Estimated by a model fitted to DFT

alpha-Al2O3 [R-3c], C_Al-In_Al pair by estimated HSE06 (remark: shallow levels aren't counted) => transition level above valence band (0/-1) 4.93 eV
HfO2 [Pca21], Cd_Hf substitution paired with Lu at a Hf site by ML-estimated HSE06 (remark: shallow levels aren't counted) => transition level below conduction band (+1/0) 5.54 eV
bulk 2H-WSe2, Al at a site normally held by W in the first coordination shell of substitutional Te on the Se site by ML-predicted HSE06 (remark: shallow levels aren't counted) => transition level above valence band (-2/-3) 1.04 eV
zinc-blende SiGe [F-43m], nearest-neighbour pair of Be at a site normally held by Si and the O_i defect, an ordered alloy by surrogate HSE06 => binding energy (positive if they attract) (Be_Si(-2) + O_i(0) → Be_Si–O_i(-2)) 0.22 eV
wurtzite GaN, Hf_Ga-Cr_i complex by surrogate HSE06 => binding energy for all-neutral constituents 0.43 eV
CuAu-type InGaAs2, Cu substituting for In paired with a Co_i interstitial, an ordered alloy by ML-predicted HSE06 => equilibrium binding energy at the valence band's top 1.1 eV
SiC, +3 state of Ti interstitial, 3C by surrogate HSE06 => migration barrier 2.75 eV
HfZrO4 [Pc], Lu_Hf-Ti_Zr complex, an ordered alloy by ML-HSE06 (remark: shallow levels aren't counted) => position of the -2/-3 level above the VBM 5.33 eV
ZnS, interstitially diffusing Be [+2], zinc-blende by ML-predicted r2SCAN => migration barrier 0.79 eV
alpha-quartz SiO2 [P3221], nearest-neighbor pair of an extra, interstitial beryllium atom and substitutional phosphorus on the silicon sublattice by estimated HSE06 => complex binding energy for total charge +1 2.22 eV
tetragonal SrTiO3, Lu substituting for Ti in the first coordination shell of one B atom in place of a host Ti atom by surrogate HSE06 (remark: shallow levels aren't counted) => transition level above valence band (-1/-2) 0.74 eV
monoclinic ZrO2, Mo on Zr's site next to N on O's site by ML-estimated HSE06 => binding energy with the Fermi level at mid-gap 1.26 eV